Values estimated by a neural network (not first-principles results):

amorphous Si77Sr12Al11 oxide was studied in ML-DFT (r2SCAN) (remark: a learned potential made the glass), where its ε(0) equals 5.3.
amorphous Si0.64Al0.36OxNy (N/(N+O) = 0.61) was studied in ML-DFT (r2SCAN) (remark: a learned potential made the glass), where its ε(0) equals 8.
amorphous Zn76Ga15Sn9 oxide was studied in ML-DFT (r2SCAN) (remark: a learned potential made the glass), where its ε(0) equals 13.
amorphous Y0.54Mg0.3Hf0.16O1.43 was studied in ML-DFT (r2SCAN) (remark: a learned potential made the glass), where its ε(0) equals 17.
amorphous As8Ge13Se63Te16 was studied in ML-DFT (r2SCAN) (remark: a learned potential made the glass), where its ε(0) equals 12.
Within ML-DFT (r2SCAN), amorphous Bi49Zn40B11 oxide (remark: a learned potential made the glass) is found to have an ε(0) of 20.
Within ML-DFT (r2SCAN), amorphous Hf0.72Mg0.28OxNy (N/(N+O) = 0.47) (remark: a learned potential made the glass) is found to have an ε(0) of 21.
amorphous W0.63Nb0.17La0.11Sc0.09O2.615 was studied in ML-DFT (r2SCAN) (remark: a learned potential made the glass), where its ε(0) equals 12.
amorphous Zr0.48Si0.31Bi0.21O1.895 was studied in ML-DFT (r2SCAN) (remark: a learned potential made the glass), where its ε(0) equals 16.
amorphous Hf0.78Ta0.22O2.11 was studied in ML-DFT (r2SCAN) (remark: a learned potential made the glass), where its ε(0) equals 19.
Within ML-DFT (r2SCAN), amorphous Ti0.5Al0.45Si0.05OxNy (N/(N+O) = 0.49) (remark: a learned potential made the glass) is found to have an ε(0) of 20.
amorphous As64Hf36 oxide was studied in ML-DFT (r2SCAN) (remark: a learned potential made the glass), where its ε(0) equals 10.